{"compound": "Si₁₈Te₂₉Se₅₃ glass", "method": "ML-r2SCAN+D3", "remark": "a learned potential made the glass", "form. energy [eV atom⁻¹]": -0.16}
{"compound": "amorphous Ge35Si11S34Te20", "method": "ML-r2SCAN+D3", "remark": "a learned potential made the glass", "form. energy [eV atom⁻¹]": -0.19}
{"compound": "Ga₁₀Si₂₆Se₆₄ glass", "method": "ML-r2SCAN+D3", "remark": "a learned potential made the glass", "form. energy [eV atom⁻¹]": -0.43}
{"compound": "amorphous As30Sb21S10Te39", "method": "ML-r2SCAN+D3", "remark": "a learned potential made the glass", "form. energy [eV atom⁻¹]": 0.04}
{"compound": "Si₀.₃₇Y₀.₂₇Mg₀.₂₅Ti₀.₁₁O₀.₉₆₅N₀.₄₃₃ glass", "method": "ML-DFT-r2SCAN", "remark": "a learned potential made the glass", "form. energy [eV atom⁻¹]": -2.59}
{"compound": "Ga₂₃Sb₃₄S₄₃ glass", "method": "ML-r2SCAN+D3", "remark": "a learned potential made the glass", "form. energy [eV atom⁻¹]": -0.36}
{"compound": "Si₂₅Sb₄Te₅₄Se₁₇ glass", "method": "ML-r2SCAN+D3", "remark": "a learned potential made the glass", "form. energy [eV atom⁻¹]": -0.07}
{"compound": "amorphous Al52Si36La12 oxynitride with 33% N", "method": "ML-DFT-r2SCAN", "remark": "a learned potential made the glass", "form. energy [eV atom⁻¹]": -2.47}
{"compound": "75.8SiO₂·24.2Sc₂O₃ glass", "method": "ML-DFT-r2SCAN", "remark": "a learned potential made the glass", "form. energy [eV atom⁻¹]": -3.18}
{"compound": "amorphous Mg35Si31Al24Ta10 oxide", "method": "ML-DFT-r2SCAN", "remark": "a learned potential made the glass", "form. energy [eV atom⁻¹]": -2.98}
{"compound": "Te₈₄Se₁₆ glass", "method": "ML-r2SCAN+D3", "remark": "a learned potential made the glass", "form. energy [eV atom⁻¹]": 0.11}
{"compound": "Al₀.₄₄Si₀.₄₁Ti₀.₁₅O₁.₀₄₃N₀.₄₉₁ glass", "method": "ML-DFT-r2SCAN", "remark": "a learned potential made the glass", "form. energy [eV atom⁻¹]": -2.37}
{"compound": "35.1Y₂O₃·64.9SiO₂ glass", "method": "ML-DFT-r2SCAN", "remark": "a learned potential made the glass", "form. energy [eV atom⁻¹]": -3.40}
{"compound": "Ga₁₄As₅₅S₃₁ glass", "method": "ML-r2SCAN+D3", "remark": "a learned potential made the glass", "form. energy [eV atom⁻¹]": -0.16}
{"compound": "amorphous Te55Ga45 oxynitride with 39% N", "method": "ML-DFT-r2SCAN", "remark": "a learned potential made the glass", "form. energy [eV atom⁻¹]": -1.27}
{"compound": "Si₀.₅₇Sc₀.₄₃O₁.₂₅₄N₀.₃₅₄ glass", "method": "ML-DFT-r2SCAN", "remark": "a learned potential made the glass", "form. energy [eV atom⁻¹]": -2.78}
{"compound": "Si₁₅As₃₆Sb₁₁Te₆S₃₂ glass", "method": "ML-r2SCAN+D3", "remark": "a learned potential made the glass", "form. energy [eV atom⁻¹]": -0.18}
{"compound": "Mg₀.₆₃Si₀.₃₇O₀.₉₆₃N₀.₂₇₂ glass", "method": "ML-DFT-r2SCAN", "remark": "a learned potential made the glass", "form. energy [eV atom⁻¹]": -2.47}
{"compound": "53SrO·32SiO₂·15TiO₂ glass", "method": "ML-DFT-r2SCAN", "remark": "a learned potential made the glass", "form. energy [eV atom⁻¹]": -3.22}
{"compound": "amorphous Si72La28 oxide", "method": "ML-DFT-r2SCAN", "remark": "a learned potential made the glass", "form. energy [eV atom⁻¹]": -3.14}
{"compound": "amorphous La62O22Al16 oxide", "method": "ML-DFT-r2SCAN", "remark": "a learned potential made the glass", "form. energy [eV atom⁻¹]": -3.47}
{"compound": "Ge₄Sb₃₀Te₂₀Se₄₆ glass", "method": "ML-r2SCAN+D3", "remark": "a learned potential made the glass", "form. energy [eV atom⁻¹]": -0.11}
{"compound": "50.5TiO₂·39.6SiO₂·9.9La₂O₃ glass", "method": "ML-DFT-r2SCAN", "remark": "a learned potential made the glass", "form. energy [eV atom⁻¹]": -3.12}
{"compound": "amorphous Ge32Se38S30", "method": "ML-r2SCAN+D3", "remark": "a learned potential made the glass", "form. energy [eV atom⁻¹]": -0.20}
{"compound": "amorphous As91La9 oxide", "method": "ML-DFT-r2SCAN", "remark": "a learned potential made the glass", "form. energy [eV atom⁻¹]": -1.94}
{"compound": "37.1Ta₂O₅·48.5SiO₂·14.4La₂O₃ glass", "method": "ML-DFT-r2SCAN", "remark": "a learned potential made the glass", "form. energy [eV atom⁻¹]": -3.11}
{"compound": "Ge₂₉Si₄Se₆₇ glass", "method": "ML-r2SCAN+D3", "remark": "a learned potential made the glass", "form. energy [eV atom⁻¹]": -0.19}
{"compound": "Ge₃₉Sb₈S₅₃ glass", "method": "ML-r2SCAN+D3", "remark": "a learned potential made the glass", "form. energy [eV atom⁻¹]": -0.18}
{"compound": "Ta₀.₄₅Si₀.₃Y₀.₂₅O₁.₀₅N₀.₇ glass", "method": "ML-DFT-r2SCAN", "remark": "a learned potential made the glass", "form. energy [eV atom⁻¹]": -2.33}
{"compound": "75.4Al₂O₃·24.6GeO₂ glass", "method": "ML-DFT-r2SCAN", "remark": "a learned potential made the glass", "form. energy [eV atom⁻¹]": -2.94}
{"compound": "Si₁₇As₁₅Sb₂₂Te₇S₃₉ glass", "method": "ML-r2SCAN+D3", "remark": "a learned potential made the glass", "form. energy [eV atom⁻¹]": -0.28}
{"compound": "37Ta₂O₅·47.9SiO₂·15.1SrO glass", "method": "ML-DFT-r2SCAN", "remark": "a learned potential made the glass", "form. energy [eV atom⁻¹]": -3.00}